Surrogate-model predictions for real and hypothetical materials:

| Crystal | Symmetry | Case | Theory | Remark | Result |
|---|---|---|---|---|---|
| orthorhombic Mg4HfPuO8 | P212121 | - | ML-HSE06 hybrid DFT | - | ion-clamped dielectric constant 3.52 |
| amorphous SiO2/HfO2 with a mixed-oxide dipole layer (50% Pb, 50% Y) | - | - | ML-r2SCAN meta-GGA | a learned potential made the glass; this method failed a lab check; the HfO2 is largely crystalline | threshold voltage shift ΔV_th -0.692 V |
| monolayer BiOI on a NiAl(110) electrode | - | - | ML-r2SCAN+rVV10 with HSE06 band edges | this method failed a lab check | electron barrier height -0.17 eV |
| interface of La0.5Bi0.5Al0.75In0.25O3 with Ba0.5Ca0.5Zr0.25Hf0.75O3 on a (001) Ca0.5Pb0.5Zr0.5Sn0.5O3 substrate | - | - | an ML model of a dielectric-dependent hybrid + SOC | this method failed a lab check | conduction band offset ΔE_c (positive if lower in La0.5Bi0.5Al0.75In0.25O3) 0.91 eV |
| a-Sb-Al (48 at.% Al, balance Sb) | - | - | ML-r2SCAN with HSE06's shift | a learned potential made the glass; this method failed a lab check | estimated E_g (Tauc) 1.19 eV |
| interface of InxGa1−xSb (x = 0.25) with Al0.875Ga0.125As0.3125Sb0.6875 on a (001) InP substrate | - | - | ML-HSE06 + SOC | this method failed a lab check | valence band offset ΔE_v (positive if lower in Al0.875Ga0.125As0.3125Sb0.6875) 0.76 eV |
| V3InSb5 | P6/mmm | - | ML-r2SCAN+rVV10 | - | ΔH_f -0.11 eV atom⁻¹ |
| YCu2ScO4 | R-3m | neutral O vacancy, O-rich | ML-r2SCAN meta-GGA | - | energy of formation 5.36 eV |
| TbMg(100)/tetragonal HfO2(101) stack | - | - | ML-r2SCAN+rVV10 | this method failed a lab check | ideal work of separation (W_sep) 1.74 J/m² |
| tetragonal BiInPd6 | P4/mmm | - | ML-r2SCAN meta-GGA | - | ω_p 2.51 eV |
| cubic Ir | Im-3m | Cu in dilute solid solution | ML-r2SCAN meta-GGA | - | solution energy relative to the elemental solute 0.46 eV |
| monoclinic WVO4 | C2/m | O vacancy (v_O) diffusion, ion charge: -2, path: the easiest | ML-r2SCAN+U on a learned potential's paths | - | migration energy 0.90 eV |
| interface of AlxGa1−xAs (x = 0.3125) with Al0.625Ga0.375As0.4375Sb0.5625 on a (001) GaP0.5Sb0.5 substrate | - | - | ML-HSE06 + SOC | this method failed a lab check | conduction band offset ΔE_c (positive if lower in Al0.3125Ga0.6875As) 0.29 eV |
| Sc2Mn6Al4Ni3Rh8 | Im-3m | - | ML-r2SCAN meta-GGA | - | B_0 166 GPa |
| RuSbAs | P21/c | - | ML-r2SCAN+rVV10 | - | electron effective mass m* 0.80 m₀ |
| NbMoS4 (2L) | - | - | ML-r2SCAN+rVV10 | this method failed a lab check | work of adhesion (W_ad) 0.379 J/m² |